| Crystal | Space group | Method | Absorption of a small sphere in water (400 to 700 nm) [μm²/μm³] |
|---|---|---|---|
| In6YSr | P4/mmm | ML-r2SCAN meta-GGA | 14 |
| InV2Ni3 | C2/m | ML-r2SCAN meta-GGA | 10 |
| Al2Pd7Co | I4/mmm | ML-r2SCAN meta-GGA | 16 |
| Cu9In3La2 | C222 | ML-r2SCAN meta-GGA | 18 |
| Ga3Ag2Au4 | C2/m | ML-r2SCAN meta-GGA | 15 |
| In3AuPdSc3 | P-6 | ML-r2SCAN meta-GGA | 17 |
| CuMg3Ca2 | P6_3/mmc | ML-r2SCAN meta-GGA | 33 |
| Al15Co16S | Cmmm | ML-r2SCAN meta-GGA | 18 |
| Hf2ZrPt | P4/mmm | ML-r2SCAN meta-GGA | 17 |
| Ga3MgY | I-4m2 | ML-r2SCAN meta-GGA | 11 |
| W5In4Ta7Mg2Ca | Cmmm | ML-r2SCAN meta-GGA | 12 |
| Pt3Al5MgYLa5 | P3m1 | ML-r2SCAN meta-GGA | 18 |
| TiRhBa2O6 | Fm-3m | ML-r2SCAN meta-GGA | 6.4 |
| Ga11ZnTi4 | P4mm | ML-r2SCAN meta-GGA | 8.6 |
| Nb3Ge5 | C2/c | ML-r2SCAN meta-GGA | 8.6 |
| ZnAl3La2 | Pmm2 | ML-r2SCAN meta-GGA | 16 |